Machine-learning estimates, not calculations

1. TiRe(110) covered by SrPd₅(10-10): ML-r2SCAN+rVV10 W_sep 4.59 J m⁻²
2. Fm-3m CoSi2(111) on C2/c Y2GeO5(20-1): ML-r2SCAN+rVV10 (remark: this method failed a lab check: work of separation) W_sep 1.24 J m⁻²
3. Fe₃C(010) covered by YSi(010): ML-r2SCAN+rVV10 W_sep 2.51 J m⁻²
4. HfRu(110) covered by Pd₂Si(10-10): ML-r2SCAN+rVV10 W_sep 3.99 J m⁻²
5. KMgF₃(100) covered by AgLaOS(102): ML-r2SCAN+rVV10 W_sep 0.95 J m⁻²
6. ScAlO₃(110) covered by Pr(0001): ML-r2SCAN+rVV10 (remark: this method failed a lab check: work of separation) W_sep 1.68 J m⁻²
7. Cmcm ScGe(010) on Fd-3m Ti2C(100): ML-r2SCAN+rVV10 W_sep 2.25 J m⁻²
8. Ta-terminated TaN(0001) (ε-TaN type) covered by Ir(111): ML-r2SCAN+rVV10 (remark: this method has passed no lab check, and failed one on pairs that react) W_sep 6.69 J m⁻²
9. InTe(100) covered by Ti₂GaC(0001): ML-r2SCAN+rVV10 W_sep 2.97 J m⁻²
10. hexagonal Co(0001) covered by AuSn(10-11): ML-r2SCAN+rVV10 W_sep 2.82 J m⁻²
11. RuSi(110) covered by InSe(0001) (P-6m2): ML-r2SCAN+rVV10 W_sep 0.45 J m⁻²
12. Na₂HgO₂(001) covered by GdTaO₄(11-1): ML-r2SCAN+rVV10 W_sep 0.59 J m⁻²
13. SiS₂(010) covered by Na₂Se(111): ML-r2SCAN+rVV10 W_sep 0.2 J m⁻²
14. LaN(100) covered by Bi₂Ru₂O₇(100): ML-r2SCAN+rVV10 (remark: this method failed a lab check: work of separation) W_sep 1.92 J m⁻²
15. MgPd(100) covered by Ag(100): ML-r2SCAN+rVV10 W_sep 2.45 J m⁻²
16. TaSi₂(0001) covered by Cu₃Sn(100): ML-r2SCAN+rVV10 W_sep 2.95 J m⁻²